At the ML-r²SCAN+rVV10 level, glassy GeAsTeSe (atomic ratio Ge:As:Te:Se = 19:27:43:11) (remark: a learned potential made the glass) shows a Young's modulus of elasticity of 20.7 GPa. According to ML-r²SCAN+rVV10, glassy Al35.4Sr5.8O58.8 (remark: a learned potential made the glass) has a Young's modulus of elasticity of 124 GPa.